Learned estimates of DFT results for possibly hypothetical materials (not simulated directly):

HeLa$_8$N$_8$ (C2, no. 5); ML-HSE; predicted band gap: 1.12 eV
GdIn$_3$Se$_6$ (P2$_1$/m, no. 11), (10$\bar{2}$) surface; ML-r²SCAN; surface energy: 0.30 J/m2
MgSnN2 (Pna21), Ti on Mg's site; ML-r2SCAN with HSE06 band edges (remark: further charges may be stable); transition level above valence band (+1/0): 2.30 eV
TmCuZnTe3 (R3m); ML-r2SCAN+rVV10; bulk modulus: 52 GPa